amorphous Al54Si39P7 oxide by ML-r2SCAN+rVV10 (remark: a learned potential made the glass) -> formation energy per atom -3.0 eV atom⁻¹
Li3CaFe3O5 (P21, No. 4) by ML-PBEsol -> B_0 104 GPa
melt-quenched amorphous SiO2-SnO2-GeO2-ZrO2 (28 mol% SnO2, 16 mol% GeO2 and 15 mol% ZrO2, balance SiO2) by ML-r2SCAN (remark: a learned potential made the glass) -> total dielectric constant (electronic + ionic) 8
CaYF5 (P21/c, No. 14) by ML-r2SCAN+U (remark: without LO-TO splitting) -> maximum zone-center phonon frequency (no LO-TO splitting) 498 1/cm
Bi2O2S (Pm-3) by ML-r2SCAN -> shear modulus G 37 GPa
melt-quenched amorphous Te68Se22Zr5Sn5 by ML-r2SCAN+rVV10 (remark: a learned potential made the glass) -> density 5.5 g/cc
Ta7Cd4AsO4 (Fmm2) by ML-r2SCAN -> formation energy from the elements -1.1 eV atom⁻¹
Sc3Ir2Cu (P-3m1, No. 164) by ML-r2SCAN -> B_0 149 GPa